Bi solute in Ag at 700 K | ML-r²SCAN | ΔG_seg at grain boundaries -0.3 eV
Au solute in Ti at 900 K | ML-r²SCAN | ΔG_seg at grain boundaries -0.3 eV
Sr solute in Ag at 600 K | ML-r²SCAN | ΔG_seg at grain boundaries -0.9 eV
Fe in Ag at 500 K | ML-r²SCAN | ΔG_seg at grain boundaries -0.1 eV
I solute in Ni at 600 K | ML-r²SCAN | ΔG_seg at grain boundaries -1.3 eV
Sr solute in Pt at 900 K | ML-r²SCAN | ΔG_seg at grain boundaries -1.4 eV
Nb solute in Pt at 500 K | ML-r²SCAN | ΔG_seg at grain boundaries -0.1 eV
Al in Pd at 700 K | ML-r²SCAN | ΔG_seg at grain boundaries -0.2 eV
Ga solute in Ag at 500 K | ML-r²SCAN | ΔG_seg at grain boundaries -0.2 eV
Br dissolved in Co (hcp) at 500 K | ML-r²SCAN | ΔG_seg at grain boundaries -1.1 eV
Au solute in Ti at 450 K | ML-r²SCAN | ΔG_seg at grain boundaries -0.3 eV
Fe in Ag at 400 K | ML-r²SCAN | ΔG_seg at grain boundaries -0.1 eV
Hg solute in Ni at 550 K | ML-r²SCAN | ΔG_seg at grain boundaries -0.8 eV
Pb solute in Au at 600 K | ML-r²SCAN | ΔG_seg at grain boundaries -0.5 eV
Be in Mo at 500 K | ML-r²SCAN | ΔG_seg at grain boundaries -1.4 eV
K solute in Ti at 600 K | ML-r²SCAN | ΔG_seg at grain boundaries -0.5 eV
Ca solute in Cu at 650 K | ML-r²SCAN | ΔG_seg at grain boundaries -1.4 eV
Au solute in Cu at 850 K | ML-r²SCAN | ΔG_seg at grain boundaries -0.3 eV
Cl solute in Co at 900 K | ML-r²SCAN | ΔG_seg at grain boundaries -1.2 eV
Mg in Ti at 600 K | ML-r²SCAN | ΔG_seg at grain boundaries -0.2 eV
Sb solute in Ni at 500 K | ML-r²SCAN | ΔG_seg at grain boundaries -0.8 eV
V in Al at 700 K | ML-r²SCAN | ΔG_seg at grain boundaries -0.2 eV
Na solute in Al at 450 K | ML-r²SCAN | ΔG_seg at grain boundaries -0.8 eV
Cl solute in Ti at 550 K | ML-r²SCAN | ΔG_seg at grain boundaries -0.4 eV
C solute in Al at 500 K | ML-r²SCAN | ΔG_seg at grain boundaries -0.5 eV
I solute in Au at 600 K | ML-r²SCAN | ΔG_seg at grain boundaries -0.7 eV
Pt in Co at 700 K | ML-r²SCAN | ΔG_seg at grain boundaries -0.3 eV
Ta solute in Ti at 500 K | ML-r²SCAN | ΔG_seg at grain boundaries -0.2 eV
La solute in Ni at 700 K | ML-r²SCAN | ΔG_seg at grain boundaries -2.2 eV
K solute in Au at 800 K | ML-r²SCAN | ΔG_seg at grain boundaries -0.9 eV
K solute in Ti at 800 K | ML-r²SCAN | ΔG_seg at grain boundaries -0.5 eV
La solute in W at 500 K | ML-r²SCAN | ΔG_seg at grain boundaries -2.7 eV